Machine-learning estimates for materials that may not exist (not calculations).

Task: estimate the ML-r²SCAN+rVV10 result for Sn(100) on SiC(10−10) (4H structure) (remark: this method failed a lab check).
Answer: work of separation 2.12 J/m²

Q: What does ML-hybrid DFT (HSE06) give for orthorhombic Eu2Pb2I5Cl5 (space group Cmme, no. 67)?
A: The estimated band gap is 0.56 eV.

Q: What does ML-DFT (r2SCAN) give for monoclinic CsAgAc2F8 (space group P2/m, no. 10) (remark: without LO-TO splitting)?
A: The top optical phonon is 400 cm⁻¹.

Task: estimate the ML-HSE06 with spin–orbit coupling result for the InAs0.4375P0.5625–ZnSe0.625Te0.375 heterointerface on a (110) InP substrate (remark: this method failed a lab check).
Answer: electron barrier from the first layer into the second 0.55 eV

Task: estimate the ML-DFT (r2SCAN) result for the (010) surface of orthorhombic Mn9WGe4 (space group I222, no. 23).
Answer: surface energy 1.38 J/m²

Task: estimate the ML-r²SCAN+rVV10 result for Ta2O5-GeO2-Al2O3 glass (38.7 mol% GeO2 and 5.6 mol% Al2O3, balance Ta2O5) (remark: a learned potential made the glass).
Answer: density 6.47 g/cm³

Q: What does ML-hybrid DFT (HSE06) give for H on Te's site in Li2TaTi2Cu2Te8P (space group P-42m) (remark: further charges may be stable)?
A: The transition level above valence band (+1/0) is 0.54 eV.

Q: What does ML-DFT (r2SCAN) give for Zr0.51Ti0.49O2 glass (remark: a learned potential made the glass)?
A: The static dielectric constant is 26.6.